Cu₇Zn₂TaSi₂Te₇Se₅ (#156); ML-r2SCAN+rVV10; minimum lattice thermal conductivity: 0.531 W/m-K
La₂RuAg₆ (#189); ML-r2SCAN meta-GGA (remark: probably metallic, and in good metals electrons carry most of the heat); minimum lattice thermal conductivity: 0.507 W/m-K
Mg2Te4MoPb2O19 (P-31c); ML-r2SCAN meta-GGA; minimum lattice thermal conductivity: 1.08 W/m-K
BeIr₆Mg₂ (#225); ML-r2SCAN meta-GGA (remark: probably metallic, and in good metals electrons carry most of the heat); minimum lattice thermal conductivity: 0.91 W/m-K
Rh₄DyGe₆ (#121); ML-r2SCAN meta-GGA (remark: probably metallic, and in good metals electrons carry most of the heat); minimum lattice thermal conductivity: 0.86 W/m-K
Al₄GaIrBa₂ (#38); ML-r2SCAN meta-GGA (remark: probably metallic, and in good metals electrons carry most of the heat); minimum lattice thermal conductivity: 0.589 W/m-K
SiGe2Pt9 (P63/mmc); ML-r2SCAN meta-GGA (remark: probably metallic, and in good metals electrons carry most of the heat); minimum lattice thermal conductivity: 0.704 W/m-K
Ni₃₂Al₈Ta₃Zr₂₁ (#139); ML-r2SCAN meta-GGA (remark: probably metallic, and in good metals electrons carry most of the heat); minimum lattice thermal conductivity: 0.97 W/m-K
Y₅Ca₄AsSe₇ (#63); ML-r2SCAN+rVV10 (remark: probably metallic, and in good metals electrons carry most of the heat); minimum lattice thermal conductivity: 0.717 W/m-K
Rh4GaGe3 (R3); ML-r2SCAN meta-GGA (remark: probably metallic, and in good metals electrons carry most of the heat); minimum lattice thermal conductivity: 0.93 W/m-K
Au₂Pt₃La (#191); ML-r2SCAN meta-GGA (remark: probably metallic, and in good metals electrons carry most of the heat); minimum lattice thermal conductivity: 0.593 W/m-K
Rh₇Pd₂ (#166); ML-r2SCAN meta-GGA (remark: probably metallic, and in good metals electrons carry most of the heat); minimum lattice thermal conductivity: 1.17 W/m-K
Mo₄Sr₄SeNO₁₀ (#14); ML-r2SCAN+U; minimum lattice thermal conductivity: 1.22 W/m-K
Rh₈Zn₇VNb₄₈ (#139); ML-r2SCAN meta-GGA (remark: probably metallic, and in good metals electrons carry most of the heat); minimum lattice thermal conductivity: 0.93 W/m-K
KAuSe3 (C2/c); ML-r2SCAN+rVV10; minimum lattice thermal conductivity: 0.276 W/m-K
sodium perrhenate (NaReO₄) (#2); ML-r2SCAN meta-GGA; minimum lattice thermal conductivity: 0.598 W/m-K
PtGa₂RhCa₆ (#146); ML-r2SCAN meta-GGA (remark: probably metallic, and in good metals electrons carry most of the heat); minimum lattice thermal conductivity: 0.486 W/m-K
PuCoTePb₂O₈ (#2); ML-r2SCAN+U; minimum lattice thermal conductivity: 0.796 W/m-K
LaBFePt (#47); ML-r2SCAN meta-GGA (remark: probably metallic, and in good metals electrons carry most of the heat); minimum lattice thermal conductivity: 0.709 W/m-K
TaHf₂C₄ (#227); ML-r2SCAN meta-GGA (remark: probably metallic, and in good metals electrons carry most of the heat); minimum lattice thermal conductivity: 1.52 W/m-K
Ca₆La₄InSi₇Pd₄ (#26); ML-r2SCAN meta-GGA (remark: probably metallic, and in good metals electrons carry most of the heat); minimum lattice thermal conductivity: 0.677 W/m-K
Gd2CrO6 (C2/c); ML-r2SCAN meta-GGA; minimum lattice thermal conductivity: 1.03 W/m-K
Zn₂Pd₂SrBa (#164); ML-r2SCAN meta-GGA (remark: probably metallic, and in good metals electrons carry most of the heat); minimum lattice thermal conductivity: 0.441 W/m-K
Al₂CuNi₃Ti₂ (#156); ML-r2SCAN meta-GGA (remark: probably metallic, and in good metals electrons carry most of the heat); minimum lattice thermal conductivity: 1.39 W/m-K
Mg2ZnMnO4 (I-42m); ML-r2SCAN+U; minimum lattice thermal conductivity: 1.41 W/m-K
ScGaP (Pnma); ML-r2SCAN meta-GGA (remark: probably metallic, and in good metals electrons carry most of the heat); minimum lattice thermal conductivity: 1.03 W/m-K
MgZrRh2 (Fm-3m); ML-r2SCAN meta-GGA (remark: probably metallic, and in good metals electrons carry most of the heat); minimum lattice thermal conductivity: 0.99 W/m-K
Mn₂NbTi₃ (#123); ML-r2SCAN meta-GGA (remark: probably metallic, and in good metals electrons carry most of the heat); minimum lattice thermal conductivity: 0.98 W/m-K
RhCeGe₂ (#63); ML-r2SCAN meta-GGA (remark: probably metallic, and in good metals electrons carry most of the heat); minimum lattice thermal conductivity: 0.659 W/m-K
Ba₂SiSe₄ (#14); ML-r2SCAN+rVV10; minimum lattice thermal conductivity: 0.405 W/m-K
Ca2RuIr3Ge4 (P-4m2); ML-r2SCAN meta-GGA (remark: probably metallic, and in good metals electrons carry most of the heat); minimum lattice thermal conductivity: 0.710 W/m-K
Al₃Pt₄PdY₂ (#115); ML-r2SCAN meta-GGA (remark: probably metallic, and in good metals electrons carry most of the heat); minimum lattice thermal conductivity: 0.685 W/m-K